ML estimates for real and hypothetical materials (not first-principles results):

formula  symmetry  system  functional  result
orthorhombic Ca3Sc9Mn8Al4  Cccm, orthorhombic  -  ML-r2SCAN  elastic constant (C33) 97 GPa
monoclinic TiSnO4  Cm, monoclinic  -  ML-r²SCAN with spin–orbit coupling  r2SCAN gap with the coupling 2.41 eV
tetragonal La8Co6Ni18Mo3Au2  P42/nnm, tetragonal  -  ML-r2SCAN  log moment slope with log volume 1.21
cubic FeGa7  Fm-3m, cubic  -  ML-r2SCAN  reflectance (650 nm) 77.1 %
orthorhombic potassium dioxide  Pbca, orthorhombic  -  ML-r2SCAN  zero point energy 49.3 meV/atom
tetragonal Cs4Ga2HgCl12  P42/m, tetragonal  -  ML-r2SCAN  r2SCAN gap without the coupling 2.63 eV
tetragonal NbVMoNi  P4mm, tetragonal  -  ML-r2SCAN  daylight through a 10 nm film 13.3 %
trigonal CsLi3S2  P-3m1, trigonal  -  ML-r2SCAN  cohesive energy 3.29 eV/atom
cubic VIrTi2  Fm-3m, cubic  -  ML-SCAN  largest atomic moment 1.95 μB
orthorhombic Be2MgSe3  Immm, orthorhombic  -  ML-r2SCAN  hole Frohlich coupling 1.36
monoclinic Zn2VSbSe6  P21/c, monoclinic  -  ML-r²SCAN+U  electron density of states mass 3.5 m_e
Sn2Mn3O8  P43212  at 300 K  ML-r²SCAN+U  median lifetime (heat carriers) 21.5 ps
monoclinic La3Pd4P2  C2/m, monoclinic  -  ML-r2SCAN  mean sound speed 2.38 km/s
rhombohedral Sr9Ho2Hf6P10O49  R-3, rhombohedral  -  ML-HSE06  refractive index 1.72
monoclinic CaCu3Sn2  C2/m, monoclinic  -  ML-r2SCAN  magnon bandwidth 237 meV
orthorhombic RbYMnTe3  Cmcm, orthorhombic  -  ML-r²SCAN+rVV10  bulk over shear modulus 1.70